Note: every value here is a machine-learned estimate of the named method's result; none was calculated or measured. Some random noise has been added.

The surrogate r2SCAN value of the relaxed work of adhesion for the Tl(0001)/TiC(001) (rock salt structure) interface after the addition of 6.0 atoms/nm² of N (remark: not checked against measurements) is 0.9 J/m2.
For the Ni(111)/SnO2(110) (rutile structure) stack with 8.2 Al atoms per square nanometre between the layers (remark: not checked against measurements), the surrogate r2SCAN work of separation (relaxed, with the impurity staying on whichever surface gives the lower energy) is 2.8 J/m2.
Within surrogate r2SCAN+rVV10, the work of adhesion (energy per area to part the interface into relaxed surfaces, leaving the impurity where the energy is lower) for the Al3Sc(111)/Ti-ended TiB2(0001) (aluminium diboride structure) junction incorporating 4.9 atoms of F per square nanometre (remark: this method has passed no lab check, and failed one on pairs that react) comes to 1.7 J/m².
Within surrogate r2SCAN, the relaxed work of separation (cost per unit area of detaching the film, with the impurity on the more favourable face) for rock salt-type KCl(110) coated with Pt(001), with 13.8 atoms of O per square nanometre at the boundary (remark: not checked against measurements) comes to 0.1 J/m².
The value we adopt for the surrogate r2SCAN+rVV10 relaxed adhesion energy (work per area to split the interface, minimized over which surface keeps the impurity) of Cr(110) in contact with B-type pentoxide-type Ta2O5(111) across an interface containing a sheet density of 9.0e14 O atoms per cm² (remark: this method failed a lab check: a work of adhesion's change between two substrates) is 0.9 J/m².
As for V-ended SrVO3(001) (cubic perovskite structure) coated with Cd(0001), with Cl at a dose of 1.3e15 cm^-2 at the boundary (remark: this method has passed no lab check, and failed one on pairs that react), the work of separation after relaxation with surrogate r2SCAN+rVV10 comes out at 1.0 J/m².
Surrogate r2SCAN | the Co(0001)/B-type pentoxide-type Ta2O5(100) junction incorporating 0.20 ML of Cl (remark: not checked against measurements) | interfacial work of separation | 0.3 J/m2
The short answer is that the surrogate r2SCAN impurity-modified work of separation for Ir(001) on rock salt-type TiN(001) with 5.0 atoms of F per square nanometre trapped beneath the film (remark: not checked against measurements) is about 0.3 J/m2.
Note that the surrogate r2SCAN+rVV10 work of separation (relaxed, with the impurity staying on whichever surface gives the lower energy) for La(001) on GaN(11-20) (wurtzite structure) with Al impurities at 2.6e14 cm⁻² between them (remark: this method failed its lab check) is 3.06 J/m².
Evaluating the relaxed film-substrate work of separation for Mo(110) deposited over 9.0e14 atoms/cm² of N on Ni2Si(100) (Co2Si structure) (remark: this method has passed no lab check, and failed one on pairs that react) with surrogate r2SCAN+rVV10 gives 2.31 J/m2.
In surrogate r2SCAN+rVV10, the relaxed separation work associated with Sr-ended orthorhombic perovskite-type SrHfO3(010) covered first with an amount of C equivalent to 3/4 ML and then with Ti(0001) (remark: this method failed a lab check: a work of adhesion's change between two substrates) is 0.73 J/m².
Here the relaxed work of separation (cost per unit area of detaching the film, with the impurity on the more favourable face) for the Re(0001)/tugarinovite-type MoO2(010) interface with H at 1/4 monolayer coverage (remark: this method has passed no lab check, and failed one on pairs that react) is given by surrogate r2SCAN+rVV10 as 2.1 J/m².
Surrogate r2SCAN | the RuAl(110)/Mo2C(111) (ζ-Fe2N structure) stack with 7.5 atoms/nm² of F between the layers (remark: not checked against measurements) | relaxed work of adhesion | 1.0 J/m2
Here the separation energy per unit area (after relaxation, impurity kept on the side that minimizes the energy) for the Cr(110)-on-Co2Si-type Ni2Si(100) interface carrying Cl at a dose of 1.2e15 cm^-2 (remark: not checked against measurements) is given by surrogate r2SCAN as 0.49 J/m2.
Using surrogate r2SCAN, we find that the relaxed adhesion energy (work per area to split the interface, minimized over which surface keeps the impurity) for Sn(100) deposited over S at a dose of 1.2e15 cm^-2 on V-ended SrVO3(001) (cubic perovskite structure) (remark: not checked against measurements) is 0.2 J/m².
